Provenance: each value below was estimated by a machine-learned model emulating the named method, and none was calculated or measured. Some random noise has been added.

Next is Se on O's site next to interstitial Fe in cubic Y2O3 (Ia-3), where ML-HSE06 puts the pairing energy (positive means attraction) for neutral defects at 0.43 eV.
This section concerns a substitutional Cl impurity at the O site complexed with a missing Ti atom in tetragonal SrTiO₃, whose E_b (neutral defects, positive means attraction) in ML-HSE06 is about 5.23 eV.
For S substituting for C next to Ta in an interstitial position (S_C–Ta_i) in 3C-silicon carbide, we find the ML-HSE06 pairing energy for neutral defects (energy cost of separating the pair) to be 0.1 eV.
ML-HSE06 puts the binding energy of the complex (neutral defects, energy cost of separating the pair) for an Al atom occupying a Zr lattice site adjacent to interstitial F in HfZrO4 (hafnium zirconate) (Pc, an ordered alloy) at 1.0 eV.
This section concerns a complex of a Mo interstitial and Ru at the Ti position (Mo_i–Ru_Ti) in rutile titania, whose binding energy (positive if they attract) (between neutral defects) in ML-HSE06 is 3.94 eV.
ML-HSE06 | a vacant gallium site neighboring a vacant gallium site in GaSb-I | binding energy (positive if they attract) (between neutral defects) | 1.00 eV
The complex binding energy (> 0 is attractive) for neutral pair from neutral constituents obtained with ML-HSE06 for an oxygen–boron defect pair (O_S–Bᵢ) in 2H-molybdenum disulfide is 2.0 eV.
